Surrogate-model predictions for possibly hypothetical materials

Compound  Functional  Remark  Result
a-Ga₀.₇₄Al₀.₂In₀.₀₆O₁.₅  ML-r²SCAN  a learned potential made the glass  ε(0) 10.9
orthorhombic Sb₂Se₃ (100)/cubic CsPbF₃ (110) interface  ML-r²SCAN+rVV10 with HSE06 band edges  -  VBO (Sb₂Se₃ − CsPbF₃) -0.26 eV
ZnO (10-10) contacted by MoB  ML-r²SCAN  -  interface energy per unit area 2.12 J/m^2
a-Hf₀.₄Si₀.₃₆Y₀.₂₄O₁.₈₈  ML-r²SCAN+rVV10  a learned potential made the glass  Young's modulus (Y) 107 GPa